Within ML-DFT-r2SCAN, ordered Ba$_{0.5}$Ca$_{1.5}$Tb (No. 99) is found to have an ε$_{2}$ at 0.75 eV excluding the intraband (Drude) term of 42.9. Within ML-DFT-r2SCAN, Sr$_{2}$Mg$_{4}$InGa$_{3}$N$_{8}$ (No. 15) (at 300 K) is found to have a phonon thermal conductivity parallel to c of 4.7 W m-1 K-1. Within ML-DFT-r2SCAN, Ir$_{5}$Al$_{3}$ (No. 65) is found to have a density of states at the Fermi level with spin-orbit coupling of 0.523 per eV per atom. The (01-1) surface of Cs2Ni(PS3)4 (P-1) (from the bulk band edges) was studied in ML-r2SCAN+U, where its E$_{vac}$ − E$_{CBM}$ equals 4.05 eV. Within ML-r2SCAN+rVV10, SnMoSe$_{4}$ (No. 178) is found to have a Poisson's ratio (μ) of 0.251. Within ML-r2SCAN+U shifted to the HSE06 gap, CaLa3Mn2W2S12 (C2) is found to have a photovoltaic efficiency limit of a 0.5 μm film from direct optical transitions of 24.7 %. Within ML-r2SCAN+rVV10, RaIn2P2 (P63/mmc) is found to have a largest gap in the phonon spectrum of 47 cm^-1. Sc$_{2}$Ag$_{6}$Ir$_{2}$PdAu (No. 2) was studied in ML-DFT-r2SCAN, where its volume-normalised absorption cross-section of a small spherical particle in water over 700–1350 nm equals 5.03 μm²/μm³. Within ML-DFT-r2SCAN, K2Mg13Sn7Ru2Pt (P1) is found to have a cell volume per atom of 24.3 Å³ per atom. Within ML-r2SCAN+rVV10, hexagonal NbN(10-10) on a sodalite-type Ca$_{4}$Al$_{6}$O$_{13}$(100) substrate is found to have an interface dipole barrier of 1.74 eV. Within ML-r2SCAN+rVV10, MnTeS$_{4}$ (No. 12) is found to have a mass-specific isochoric heat capacity at 298 K of 0.442 J/(g K). zircon-type TbVO$_{4}$ was studied in ML-DFT-r2SCAN, where its electron effective mass m$_{n}$* (density of states) equals 1.22 mₑ.